| Formula | Symmetry | Method | ε2 at 633 nm |
|---|---|---|---|
| OGeZn4 | F-43m | ML-r2SCAN | 24.8 |
| NiPt5Au2 | I-42d, tetragonal | ML-r2SCAN | 23.0 |
| Ba3Sr2Ca6La2Y3 | Amm2, orthorhombic | ML-r2SCAN | 9.8 |
| Ni3O | Cmcm, orthorhombic | ML-r2SCAN | 18.6 |